Machine-learning estimates, not calculations

formula & space group & system & method & remark & result \\
\hline
alpha-quartz SiO2 & P3221 & substitutional As on the Si sublattice next to Fe substituting for Si & ML-estimated HSE06 & - & binding energy of the +1 complex 0.24 eV \\
ZnTe & F-43m & H_i in charge state +1, zinc-blende & ML-r2SCAN & - & migration barrier 0.49 eV \\
rutile SnO2 & - & complex of Li substituting for Sn and N substituting for O & estimated HSE06 & shallow levels aren't counted & E(+2/0) − E_VBM 1.82 eV \\
rhombohedral LaAlO3 & - & As on La's site next to P on O's site & estimated HSE06 & - & energy released by the reaction As_La(+2) + P_O(-1) → As_La–P_O(+1) 2.39 eV \\
β-Si3N4 & - & nearest-neighbour pair of the Ag-on-Si substitution and a single P atom replacing Si & estimated HSE06 & shallow levels aren't counted & +1/0 level, VBM-referenced 0.46 eV \\
wurtzite GaN & - & substitutional In on the Ga site as a nearest neighbour of a single As atom replacing Ga & estimated HSE06 & - & binding energy (positive if they attract) (Fermi level at the conduction band's bottom) 0.12 eV \\
monoclinic ZrO2 & - & Au on interstitial sites in charge state +1 & ML-predicted HSE06 & - & migration barrier 2.04 eV \\
HfO2 & Pca21 & extra, interstitial Ni atom beside a Ti atom occupying a Hf site & ML-estimated HSE06 & - & stabilization energy of the pair in Ti_Hf(-2) + Ni_i(-2) → Ti_Hf–Ni_i(-4) 0.01 eV \\
crystalline InGaZnO4, with Ga and Zn ordered in rows & - & Zr substituting for In in the first coordination shell of a vacant Ga site & ML-HSE06 & - & binding energy (positive if they attract) (Fermi level at mid-gap) 0.7 eV \\
zinc-blende GaSb & - & interstitial Li immediately neighbouring substitutional P on the Sb site & estimated HSE06 & - & complex binding energy for total charge -1 -0.03 eV \\
SiC & - & W_C–V_C pair, q = -2, 4H & surrogate HSE06 & - & diffusion barrier 4.27 eV \\
zinc-blende GaAs & F-43m & interstitial Co beside substitutional Zn on the Ga sublattice & ML-estimated HSE06 & - & neutral binding energy 1.8 eV \\
bixbyite Sc2O3 & - & F replacing an O atom next to interstitial Cr & ML-predicted HSE06 & - & binding energy (positive if they attract) (F_O(+1) + Cr_i(0) → F_O–Cr_i(+1)) 0.21 eV \\
wurtzite AlN & - & complex of a Fe atom occupying an Al site and Zr replacing an Al atom & ML-HSE06 & shallow levels aren't counted & -1/-2 ionization level above the VBM 5.51 eV \\
cubic Y2O3 & Ia-3 & Al at an Y site paired with Nb at an Y site & ML-predicted HSE06 & - & binding energy (positive if they attract) (between neutral defects) 0.3 eV \\
Cu & - & P_Cu–V_Cu complex, fcc & ML-predicted r2SCAN & - & rate-limiting migration barrier 0.83 eV \\